| compound | space group | case | functional | remark | result |
|---|---|---|---|---|---|
| hexagonal Au₂Cr₂N | P6₃/mmc, No. 194 | - | ML-GGA-PBEsol | - | shear modulus 71 GPa |
| rhombohedral Mn₂CaTe₄(0001) | R3̄m, No. 166 | - | an ML model of the study of adsorption in HSE06 (starting from r²SCAN's structures) | - | adsorption energy of COOH by HSE06 0.37 eV |
| CaAl₄O₇(110)/CaZn₂P₂(101̄1) heterojunction | - | - | ML-r²SCAN+rVV10 with HSE06 band edges | - | valence offset (film less substrate) -3.57 eV |
| GaSb/Al₀.₃₇₅Ga₀.₆₂₅As₀.₀₆₂₅Sb₀.₉₃₇₅ on InAs₀.₃₁₂₅P₀.₆₈₇₅(001) | - | - | ML-HSE06 + SOC | this method failed a lab check | hole barrier from the first layer into the second 0.21 eV |
| rhombohedral Au₁₈In₃Zn₃MnTa₃ | R3m, No. 160 | - | ML-r²SCAN | - | shear modulus 29.3 GPa |
| monoclinic CuZnSe₂O₆(111̄) | P2₁/c, No. 14 | from the bulk band edges | ML-r²SCAN | - | ionization energy 6.32 eV |
| Nb₄N₅/β-Ga₂O₃(001) Schottky contact | - | - | ML-r²SCAN with HSE06 band edges | this method failed a lab check | electron barrier 0.24 eV |
| interface between CuZn(110) and MoN(0001) (δ-MoN structure) | - | - | ML-r²SCAN+rVV10 | this method failed a lab check | work of separation 2.46 J/m² |
| tetragonal HfTlAgSe₄ | P4₁22, No. 91 | - | ML-HSE | - | predicted band gap 0.65 eV |
| hexagonal CuSiO₃ | P6̄2m, No. 189 | - | ML-r²SCAN+U | - | mean electron effective mass 15.3 m_e |
| CaZrO₃(001)/Sr₃Sn₂O₇(100) heterojunction | - | - | ML-r²SCAN+rVV10 with HSE06 band edges | - | valence offset (film less substrate) -0.12 eV |
| a-As₄₉Sb₁₁S₄₀ | - | - | ML-HSE | a learned potential made the glass | predicted gap without tail states 2.08 eV |